# Estimates from a network trained on simulations for known or invented materials (not simulated directly)

formula  space group  theory  imaginary part of the interband dielectric function at 1.25 eV
CaTa2Pd4  I4/mmm  ML-r2SCAN meta-GGA  24
Y₃Ga₂Al₃  Pmmm  ML-r2SCAN meta-GGA  28
Ca3Ag2Pt4  C2/m  ML-r2SCAN meta-GGA  19
Sc6SnAs3S2  P6422  ML-r2SCAN meta-GGA  13
Y₄₈In₁₆IrRh₇  F-43m  ML-r2SCAN meta-GGA  30
RhNiAgIn  F-43m  ML-r2SCAN meta-GGA  28
Sc8As3SeS4  R-3m  ML-r2SCAN meta-GGA  2.8
La₃Ni₂Sn₄  C2/m  ML-r2SCAN meta-GGA  20